A fitted model's guesses for materials that may not exist (not simulated directly)

With ML-r2SCAN, we obtain for KZrGaPdF10 (Cmc21) (temperature: 300 K) an isotopically pure lattice thermal conductivity of 0.93 W m-1 K-1.

With ML-r2SCAN+U, we obtain for MnCO3 (R-3c) (temperature: 300 K) an isotopically pure lattice thermal conductivity of 6.6 W m-1 K-1.

With ML-r2SCAN, we obtain for KBeB3O6 (C2221) a Tr(κ_L)/3 of the isotopically pure material at 300 K (BTE, r2SCAN functional) of 1.80 W m-1 K-1.

Calculations on RbBeBO5 (R-3m) (temperature: 300 K) with ML-r2SCAN yield an isotopically pure lattice thermal conductivity of 2.82 W m-1 K-1.

Calculations on RbCrP2Se5S2 (C2) with ML-r2SCAN yield a Tr(κ_L)/3 of the isotopically pure material at 300 K (BTE, r2SCAN functional) of 0.58 W m-1 K-1.

With ML-r2SCAN+rVV10, we obtain for silver zinc indium telluride (AgZn2InTe4) (I-42m) a Tr(κ_L)/3 of the isotopically pure material at 300 K (BTE, r2SCAN functional) of 3.7 W m-1 K-1.

Calculations on Na3LiSb3AsSe8 (P21/c) with ML-r2SCAN yield a Tr(κ_L)/3 of the isotopically pure material at 300 K (BTE, r2SCAN functional) of 0.40 W m-1 K-1.

With ML-r2SCAN+rVV10, we obtain for rubidium copper chloride (Rb2CuCl4) (Cmce) (temperature: 300 K) an isotopically pure lattice thermal conductivity of 0.73 W m-1 K-1.

With ML-r2SCAN+rVV10, we obtain for Y2Cl3 (C2/m) (at 300 K) an isotopically pure lattice thermal conductivity of 4.1 W m-1 K-1.

With ML-r2SCAN+U, we obtain for lithium manganese bromide (Li2Mn3Br8) (R-3m) (temperature: 300 K) an isotopically pure lattice thermal conductivity of 1.40 W m-1 K-1.

Calculations on RbPO2NH (R-3) (temperature: 300 K) with ML-r2SCAN yield an isotopically pure lattice thermal conductivity of 1.23 W m-1 K-1.

With ML-r2SCAN, we obtain for Y3SiTe6 (P-1) (temperature: 300 K) an isotopically pure lattice thermal conductivity of 1.07 W m-1 K-1.

With ML-r2SCAN, we obtain for Nd3Ga5GeO14 (P63/m) a Tr(κ_L)/3 of the isotopically pure material at 300 K (BTE, r2SCAN functional) of 2.67 W m-1 K-1.

With ML-r2SCAN, we obtain for LiSrAlF6 (P-31c) (at 300 K) an isotopically pure lattice thermal conductivity of 2.64 W m-1 K-1.

With ML-r2SCAN+rVV10, we obtain for barium mercury telluride (Ba9Hg2Te9) (P21/c) a Tr(κ_L)/3 of the isotopically pure material at 300 K (BTE, r2SCAN functional) of 1.24 W m-1 K-1.

Calculations on thallium tin telluride (Tl2SnTe3) (P21/c) (temperature: 300) with ML-r2SCAN+rVV10 yield a Tr(κ_L)/3 of the isotopically pure material at 300 K (BTE, r2SCAN functional) of 0.289 W m-1 K-1.